Output of a DFT surrogate for possibly hypothetical materials (not simulated directly):

| crystal | theory | remark | electron barrier [eV] |
|---|---|---|---|
| MgCu$_{2}$/InGaAs$_{2}$(001) interface | ML-r²SCAN with HSE06 band edges | this method failed a lab check | -0.22 |